MgSbPO6 (P-31c)
functional: ML-r2SCAN shifted to the HSE06 gap
νd: 58

Fr2Ni(SO4)2 (P-1)
functional: ML-r2SCAN shifted to the HSE06 gap
νd: 67